Rough figures, taken from calculations and perturbed at random.

The entry for the beryllium-carbon pair (Be_Ga–C_O) in β-gallia (C2/m) records the approximate PBE0 (3+/1+) CTL above the VBM as about 3.0 eV.
Within approximate r²SCAN+rVV10 with HSE06 band edges, the CBO (Si3N4 relative to SnSe2) for the hexagonal Si3N4 (0001)/SnSe2 (0001) heterojunction comes to about 3.83 eV.
Note that the approximate HSE 3D migration energy barrier Em for Co migration by the interstitial mechanism in Si (Fd-3m, diamond-cubic, charge 0, unpaired electrons: 1) is about 0.4 eV.
For the lanthanum-niobium pair (La_Hf–Nb_Hf) in baddeleyite-type hafnium dioxide, approximate HSE gives the (2+/1+) CTL above the VBM as 0.17 eV.
The approximate PBE0 value of the (1+/0) CTL above the VBM for the gallium-nitrogen pair (Ga_Mg–N_O) in magnesia is about 1.6 eV.
Next is the phosphorus-beryllium pair (P_N–Be_i) in gallium(III) nitride (remark: the host may rearrange around P_N–Be_i(0)), where approximate HSE puts the binding energy Eb (isolated defects minus complex) for neutral defects at -0.09 eV.
The short answer is that the approximate r²SCAN+rVV10 with HSE06 band edges CBO (Cu2S relative to Sr2Nb2O7) for the Cu2S (101)/Sr2Nb2O7 (010) heterojunction is about -0.12 eV.
Estimated ΔE_seg per defect for a Ru (11-22) GB with C segregated to interstitial site 1 and O to interstitial site 3 (approximate r²SCAN (VASP, on a learned potential's structure, cutoff ev: 450, mesh ang: 32, semicore: True)): about -0.8 eV.
Modelling the nitrogen-strontium pair (N_O–Sr_La) in rhombohedral perovskite lanthanum aluminum oxide (remark: the host may rearrange around N_O–Sr_La(+1); the host may rearrange around N_O(+2)) with approximate HSE, one finds that the binding energy Eb (isolated defects minus complex) for N_O^•• + Sr_La′ -> (N_O-Sr_La)^• is 0.68 eV.
The CBO (ZnS relative to La2O3) for the hexagonal ZnS (0001)A [4H polytype]/trigonal La2O3 (0001) heterojunction, according to approximate r²SCAN+rVV10 with HSE06 band edges, is -0.41 eV.
The approximate HSE number for the binding energy Eb (isolated defects minus complex) for neutral defects of the gallium-oxygen pair (Ga_Ge–O_i) in germanium is 0.39 eV.
For the metastable (6+/5+) CTL below the CBM for the niobium-sulfur pair (Nb_Hf–S_O) in m-hafnium dioxide (remark: a level of Nb_Hf–S_O may be missing), the approximate HSE value is about 5.8 eV.
If approximate r²SCAN is used for the magnesium-oxygen pair (Mg_Ga–O_N) in gallium(III) nitride, the resulting E_rel (lowest found at r = 4.54 Å, q = 0, zero at the nearest pair) is 0.47 eV.
Question: For Al migration by the vacancy mechanism in La2O3 (P-3m1, hexagonal, on La's site, paired with a vacancy of La, charge -3) (remark: The lowest form's or the saddle's largest moves, in the smaller cell and then in HSE06, add up to over 0.8 Å, so HSE06's value is less sure), what is the E_mig within the (0 0 1) plane in approximate HSE? Answer: 1.63 eV.
Going by approximate r²SCAN, the rigid work of separation for the largely disordered PbW/amorphous HfO2 interface, with 7 O/nm² at the interface (remark: a learned potential made the glass) should be 1.71 J m-2.
We consider In on Zn's site next to a vacancy of O in wurtzite ZnO (P63mc), for which the approximate r²SCAN metastable (2+/1+) CTL above the VBM is -0.33 eV.
Within approximate r²SCAN with HSE06 band edges, the p-type SBH for WSi2 on O-terminated diamond(110) (remark: this method failed its lab check) comes to 1.51 eV.
According to approximate HSE, the binding energy Eb (isolated defects minus complex) for neutral defects for Ta on Hf's site next to interstitial H in HfO2 (Pca21) equals 2.8 eV.
